# Output of a DFT surrogate for real and hypothetical materials (not simulated directly)

When GaMgF3 in C2/m is calculated with ML-r²SCAN+rVV10, the formation energy from the elements is -3.0 eV/atom.
When amorphous titanium boron oxynitride (Ti0.93B0.07O1.766N0.133) is calculated with ML-r²SCAN with HSE06's shift (remark: a learned potential made the glass; this method failed a lab check), the estimated Eg (Tauc) is 3.7 eV.